Properties predicted by machine learning for known or invented materials (not calculations)

CsSi2PbIO8 (space group P-1, No. 2)
functional: ML-r²SCAN shifted to the HSE06 gap
absorption coefficient at 589 nm from direct transitions: 0.0 per μm

Rb2AgAsS4 (space group P1)
functional: ML-r²SCAN+rVV10 shifted to the HSE06 gap
589 nm birefringence: 0.158

CsKSb2Se4 (space group C2, No. 5)
functional: ML-r²SCAN+rVV10 shifted to the HSE06 gap
589 nm birefringence: 0.67

Li3CeSb2Te6 (space group C2/m, No. 12)
functional: ML-r²SCAN+rVV10
predicted band gap in the presence of spin-orbit coupling: 0.60 eV